A fitted model's guesses for possibly hypothetical materials (not calculations)

Task: estimate the ML-r2SCAN+rVV10 with HSE06 band edges result for cubic MgPd (110) on an orthorhombic BaTiO3 (010) substrate (remark: this method failed a lab check).
Answer: Φ_Bn 0.13 eV

Task: estimate the ML-r2SCAN meta-GGA result for the interface between Hf3Mn and HfSiO4, with 4.5 interfacial O atoms per nm² (remark: a learned potential made the glass; this method failed a lab check).
Answer: WF_eff 3.91 eV

Task: estimate the ML-HSE06+SOC result for a Zn0.6875Cd0.3125Se/Al0.75Ga0.25As0.9375Sb0.0625 heterostructure grown on GaAs(001) (remark: this method failed a lab check).
Answer: conduction band offset of Al0.75Ga0.25As0.9375Sb0.0625 with respect to Zn0.6875Cd0.3125Se 0.53 eV

Q: What does ML-RPBE give for the (310) surface of Rh16Ni3 (C2/c)?
A: The E_vac − E_F is 4.85 eV.

Task: estimate the ML-r2SCAN meta-GGA result for Tl2MoO6 (P321).
Answer: E_f -1.32 eV per atom

Q: What does ML-r2SCAN+rVV10 with HSE06 band edges give for the tetragonal MgAs4 (100)/orthorhombic Zn2SnO4 (010) [spinel (110)] heterojunction?
A: The valence band offset of MgAs4 with respect to Zn2SnO4 is 2.07 eV.

Q: What does ML-r2SCAN meta-GGA give for the (10-10) facet of barium platinate (P6_3/mmc)?
A: The ionization potential is 3.63 eV.

Task: estimate the ML-HSE06 hybrid DFT result for Li2ZnMn2O6 (Pm).
Answer: predicted bandgap 3.26 eV

Task: estimate the ML-r2SCAN+rVV10 result for amorphous Al0.37Hf0.28Si0.27Zr0.08OxNy (N/(N+O) = 0.18) (remark: a learned potential made the glass).
Answer: mass density (ρ) 5.24 g/cm³

Q: What does ML-r2SCAN+rVV10 with HSE06 band edges give for P21/c Ba2Bi2O5(100) on Fdd2 Ba3P4(110)?
A: The valence band offset of Ba2Bi2O5 with respect to Ba3P4 is -1.71 eV.

Task: estimate the ML-r2SCAN meta-GGA result for Al6V4B4Ru4W (R-3m).
Answer: B_0 215 GPa

Q: What does ML-r2SCAN+rVV10 with HSE06 band edges give for the tetragonal CaO2 (001)/rutile CoF2 (100) heterojunction?
A: The valence band offset of CaO2 with respect to CoF2 is 1.44 eV.

Q: What does ML-r2SCAN+rVV10 give for Np7Ti7Cu7Br35Cl16 (P2)?
A: The hole effective mass is 12.3 m_e.

Task: estimate the ML-r2SCAN+rVV10 result for Ba2Au3Zn (Imm2).
Answer: E_f -0.68 eV per atom

Task: estimate the ML model of the study of adsorption in HSE06+D4 (starting from r2SCAN's structures) result for the (001) facet of YMo2O2 (I4/mmm).
Answer: fluorine adsorption energy E_ads at the HSE06-D4 level -2.43 eV

Task: estimate the ML-HSE06 hybrid DFT result for Lu2O2(O2) (C2/m).
Answer: high-frequency dielectric constant ε_∞ 3.71

Q: What does ML-r2SCAN+rVV10 give for the Y (0001)/VSi-terminated V3Si (001) interface (remark: this method failed a lab check)?
A: The ideal work of separation is 3.19 J/m².

Q: What does an ML model of a dielectric-dependent hybrid+SOC give for a PbSn0.5Ti0.5O3/Sr0.5Pb0.5ZrO3 heterostructure grown on BaSnO3(001) (remark: this method failed a lab check)?
A: The valence band offset of PbSn0.5Ti0.5O3 with respect to Sr0.5Pb0.5ZrO3 is -0.08 eV.

Q: What does ML-r2SCAN meta-GGA give for a dilute La solute in hafnium (P6_3/mmc)?
A: The heat of solution with respect to the pure elemental solute is 1.15 eV.

Task: estimate the ML-r2SCAN meta-GGA result for Li2AgPt (F-43m).
Answer: electrical resistivity at 300 K 6.7 μΩ·cm

Q: What does ML-r2SCAN meta-GGA give for Hf6In2N (Fm-3m)?
A: The electrical resistivity at 300 K is 161 μΩ·cm.

Q: What does ML-r2SCAN meta-GGA give for Y2Cu2In3 (C2/m)?
A: The predicted bandgap is 0.00 eV.

Task: estimate the ML-r2SCAN meta-GGA result for AgHfF5 (Immm).
Answer: electron effective mass m* 0.66 m_e

Task: estimate the ML-r2SCAN+rVV10 with HSE06 band edges result for the cubic Xe (110)/monoclinic InTaO4 (110) heterojunction.
Answer: valence band offset of Xe with respect to InTaO4 -0.07 eV

Task: estimate the ML-r2SCAN+rVV10 result for the antiperovskite Sr3BiN (110)/wurtz-stannite Cu2ZnSiS4 (010) interface (remark: this method failed a lab check).
Answer: ideal work of separation 0.51 J/m²

Task: estimate the ML-RPBE result for the (001) facet of Ba2Fe9O13 (C2/m).
Answer: DFT-RPBE adsorption energy E_ads of O 0.63 eV

Task: estimate the ML-r2SCAN meta-GGA result for Si2P2O7 (C2/c).
Answer: B_0 34.7 GPa

Task: estimate the ML-HSE06 hybrid DFT result for the (010) facet of BeSnAsP (Cc) (from the bulk band edges).
Answer: ionization potential 5.34 eV

Task: estimate the ML-r2SCAN meta-GGA result for Y5Tl2Pd2 (Cmce).
Answer: E_f -0.65 eV per atom

Q: What does ML-r2SCAN+rVV10 give for Ba4NbTe2Ir3 (P2)?
A: The E_f is -0.84 eV per atom.

Task: estimate the ML-r2SCAN+rVV10 result for Sc3Cr9Co2Sn2As11 (Amm2).
Answer: E_f -0.49 eV per atom

Task: estimate the ML-r2SCAN meta-GGA result for the (02-27) facet of Rb2Ra2Ca3H12 (R-3).
Answer: ionization potential 4.25 eV